Read every value below as a machine-learned estimate of what the stated method would give, not as a calculation or measurement. Some random noise has been added.

Entry for one Li atom in an interstitial position at the Si(111) face beneath a layer of WGe2 (remark: an idealized interface): surrogate r²SCAN dopant segregation energy (best interface site relative to the semiconductor interior, negative if the interface is preferred) = -0.52 eV.
Question: For interstitial Au at the interface of Sc5Si3 on SiGe(100) (remark: an idealized interface), what is the interface segregation energy (lowest-energy interface site minus semiconductor bulk site) in surrogate r²SCAN? Answer: -3.5 eV.
For the Ca5Si3/Ge(100) interface with an extra Au atom between lattice sites (remark: an idealized interface), the surrogate r²SCAN bulk-to-interface segregation energy is -3.3 eV.
Note that the surrogate r²SCAN segregation energy (negative when the best interface site is more stable than a site inside the semiconductor) for an extra Al atom between lattice sites placed at the Au2Ga-on-Si(110) interface (remark: an idealized interface) is -2.98 eV.
The segregation energy (minimum dopant energy over interface sites minus its energy within the semiconductor) for the Te-on-Si substitution at the interface of Nb3Rh on SiGe(110) (remark: an idealized interface), according to surrogate r²SCAN, is -2.7 eV.
Q: What is the surrogate r²SCAN segregation energy (dopant energy at the best interface site minus that inside the semiconductor) for Al substituting for Si at the plane of contact between PtZn (relaxed from COD 1522602) and Si(100) (remark: an idealized interface)? A: about -1.8 eV.
At the surrogate r²SCAN level, the segregation energy (negative when the best interface site is more stable than a site inside the semiconductor) for the Zr_i defect in the interfacial region of Ca (fcc)/Si(110) (remark: an idealized interface) is -0.9 eV.
The surrogate r²SCAN segregation energy (final minus initial energy as the dopant leaves the semiconductor interior for the best interface site) for the Ni interstitial at the boundary between Ge(100) and a film of Re (remark: an idealized interface) is -1.7 eV.
With exchange and correlation described by surrogate r²SCAN, the interface segregation energy for Ga on the Si sublattice at the interface of SiGe(110) with an overlayer of Mg (hcp) (remark: an idealized interface) is -0.7 eV.
In the case of an extra B atom between lattice sites at an interface site in the HfRu/Si(100) stack (remark: an idealized interface), the bulk-to-interface segregation energy from surrogate r²SCAN is about -2.9 eV.
Estimated interfacial segregation energy (energy at the preferred interface site, taking the semiconductor interior as zero) for Li at an interstitial site located at the Si(111)/V3Pt (relaxed from COD 1538794) boundary (remark: an idealized interface) (surrogate r²SCAN): -0.9 eV.
Note on one Au atom in an interstitial position at the boundary between Si(110) and a film of Ir2Si (remark: an idealized interface): segregation energy (dopant energy at the best interface site minus that inside the semiconductor) with surrogate r²SCAN is -2.07 eV.
Modelling an interface between V and SiGe(100) containing a substitutional In atom (remark: an idealized interface) with surrogate r²SCAN, one finds that the bulk-to-interface transfer energy (dopant energy at the best interface site minus that in the semiconductor) is -0.94 eV.
For a substitutional Be atom at the interface of a-La0.8Si0.2O1.6 on Si(100) (remark: an idealized interface; a learned potential made the glass), the segregation energy per atom (most stable interface position minus a position inside the semiconductor) at the surrogate r²SCAN level of theory is -1.09 eV.
The entry for the Mo (bcc)/Si(110) interface with substitutional Zn on the Si site (remark: an idealized interface) records the surrogate r²SCAN interface segregation energy (lowest-energy interface site minus semiconductor bulk site) as -2.1 eV.
Turning to the MoSi2 (MoSi2 type)/Ge(111) interface with an interstitial Hf atom (remark: an idealized interface), the surrogate r²SCAN interface segregation energy (referenced to the dopant inside the semiconductor, negative if the best interface site attracts it) amounts to -2.7 eV.
This section concerns Sb on the Si sublattice at the interface of CoSi2 on SiGe(100) (remark: an idealized interface), whose segregation energy (minimum dopant energy over interface sites minus its energy within the semiconductor) in surrogate r²SCAN is about -0.8 eV.
In surrogate r²SCAN, the best-site segregation energy associated with an interface between RhSi and Si(110) containing the Li interstitial (remark: an idealized interface) is -0.96 eV.
